Rough figures, taken from calculations and perturbed at random.

Going by approximate r2SCAN with HSE06 band edges, the Schottky barrier to the valence band for YS on AlGaN2(0001) (remark: this method failed its lab check) should be about 3.3 eV.
When Pm-3m RuAl(110) on Pbam Ca2SnO4(010) (remark: this method failed a lab check: a barrier's change between two metals on one substrate) is treated with approximate r2SCAN+rVV10 with HSE06 band edges, the Schottky barrier to the valence band is about 4.30 eV.
The approximate r2SCAN+rVV10 with HSE06 band edges value of the Schottky barrier to the valence band for tetragonal CuAu(110) on a rhombohedral BaTiO₃(112̄0) substrate (remark: this method failed a lab check: a barrier's change between two metals on one substrate) is 3.17 eV.
The Schottky barrier to the valence band obtained with approximate r2SCAN with HSE06 band edges for a HfGe contact on Ge(110) is -0.43 eV.
[approximate r2SCAN+rVV10 with HSE06 band edges] The Schottky barrier to the valence band for cubic ThTe(100) on a cubic LiAlSi(110) substrate (remark: this method failed a lab check: a barrier's change between two metals on one substrate) is about 0.08 eV.
We report the approximate r2SCAN with HSE06 band edges Schottky barrier to the valence band for ZrZn2 on 4H-SiC(0001) (remark: this method failed its lab check) as about 2.8 eV.
The approximate r2SCAN+rVV10 with HSE06 band edges functional places the Schottky barrier to the valence band for Imma BaAg2(011) on Immm K2PtS2(011) (remark: this method failed a lab check: a barrier's change between two metals on one substrate) at about 2.44 eV.
The approximate r2SCAN with hybrid band edges data give the VBO (InP relative to BaO) for the BaO/InP heterojunction (remark: a learned potential made the glass; this method failed its lab check) as about 0.73 eV.
When a PdZn contact on O-terminated diamond(100) (remark: this method failed its lab check) is treated with approximate r2SCAN with HSE06 band edges, the Schottky barrier to the valence band is about 2.32 eV.
Next is a HfH₂ contact on 4H-SiC(0001) (remark: this method failed its lab check), where approximate r2SCAN with HSE06 band edges puts the Schottky barrier to the valence band at about 1.3 eV.
